C$_7$H$_{11}$NO$_7$ (#4) by ML-HSE => predicted band gap 5.89 eV
NaTaO$_3$/NaSb$_{0.5}$Ta$_{0.5}$O$_3$ interface, strained to KTaO$_3$ (001) by an ML model of a dielectric-dependent hybrid + SOC (remark: this method failed a lab check) => valence band lineup (first layer measured from the second layer) 0.32 eV
Pt$_7$Y$_3$Si$_4$ (#12) by ML-r²SCAN => plasma energy 2.88 eV
trigonal Ti$_2$O(0001) on c-BN(111)A, coincidence cell 2 by ML-r²SCAN+rVV10 with HSE06 band edges (remark: this method failed a lab check) => electron barrier height 2.96 eV
PbCeF6 (P2/c) by ML-r²SCAN => formation energy from the elements -3.43 eV per atom
VGaZrY (#47) by ML-r²SCAN => compression modulus 82 GPa
Ge$_{0.8}$Al$_{0.2}$O$_{1.9}$/WSe$_2$ monolayer insulator-semiconductor interface by ML-r²SCAN with hybrid band edges (remark: a learned potential made the glass; this method failed a lab check) => conduction band lineup (insulator measured from the semiconductor) 0.00 eV
Al$_5$Pt (#140) by ML-r²SCAN => plasma energy 3.79 eV
Ga$_2$CaSr$_3$ (#71) by ML-r²SCAN => shear elastic modulus 14.2 GPa
amorphous Pd54Mg36Si10 oxide by an ML model of a learned potential => density 3.82 g/cm³
beryllium telluride (#62), neutral missing Be atom, Be-rich by ML-r²SCAN+rVV10 => defect formation energy 1.44 eV
ThCaRb$_2$O$_4$ (#10), substitutional Ba impurity at the Rb site, Δμ at the growth limit of lowest defect ΔH$_f$ by ML-r²SCAN with HSE06 band edges (remark: further charges may be stable) => formation energy with the Fermi level at midgap -0.48 eV